Predictions of a model fitted to DFT for materials that may not exist

ML-r²SCAN+rVV10 run on SrI2 (P-3m1, No. 164), (10-11) surface plane, from the bulk band edges finished: ionization potential (IP) = 6.78 eV